Calculated results with some random noise added

At the approximate r²SCAN level, interstitial Au diffusion in cuprite cuprous oxide (singly negative) (remark: The lowest form's or the saddle's largest moves, in the smaller cell and then in HSE06, add up to over 0.8 Å, so HSE06's value is less sure) shows a migration energy (E_m) for three-dimensional transport of 0.89 eV.

At the approximate HSE06 level, a substitutional Sc impurity at the Hf site paired with H in an interstitial position (Sc_Hf–Hᵢ) in ordered Hf₀.₅Zr₀.₅O₂ (space group Pc) (ordered alloy) shows a transition level ε(-2/0) measured down from the CBM of 1.24 eV.

At the approximate HSE06 level, a Ca-site vacancy paired with H in an interstitial position (V_Ca–Hᵢ) in fluorite calcium fluoride shows a complex binding energy for V_Ca⁻¹ + Hᵢ⁺¹ -> (V_Ca-Hᵢ)⁰ (isolated defects minus complex) of 2.04 eV.

According to approximate r²SCAN, Pt migration by the vacancy mechanism in Ag (space group Fm-3m) (fcc, on Ag's site, paired with a vacancy of Ag) has a migration energy (E_m) for three-dimensional transport of 1.4 eV.

According to approximate HSE06, a substitutional Sc impurity at the Zr site paired with an O-site vacancy (Sc_Zr–V_O) in monoclinic zirconia (space group P2₁/c) has a complex binding energy for Sc_Zr⁻¹ + V_O⁺¹ -> (Sc_Zr-V_O)⁰ (isolated defects minus complex) of 0.45 eV.

At the approximate HSE06 level, Sn on In's site next to a vacancy of Ga in InGaZnO4 (space group P2/m) (an ordered alloy) (remark: the host may rearrange around v_Ga(0); v_Ga can rearrange into a lower defect) shows a complex binding energy for neutral defects (isolated defects minus complex) of 2.07 eV.

At the approximate HSE06 level, a Zn-site vacancy (V_Zn) in zinc selenide (ZnSe) (remark: the host may rearrange around v_Zn(+1)) shows a transition level ε(0/+1) measured from the VBM of 0.22 eV.

According to approximate HSE06, an O-site vacancy paired with H in an interstitial position (V_O–Hᵢ) in C-type scandium oxide has a complex binding energy for V_O⁺² + Hᵢ⁺¹ -> (V_O-Hᵢ)⁺³ (isolated defects minus complex) of 0.13 eV.